# Values estimated by a neural network for known or invented materials (not first-principles results)

| crystal | theory | remark | gate electrode EWF [eV] |
|---|---|---|---|
| film of BeTa on a-Al2O3 | ML-r2SCAN | a learned potential made the glass; this method failed a lab check | 3.83 |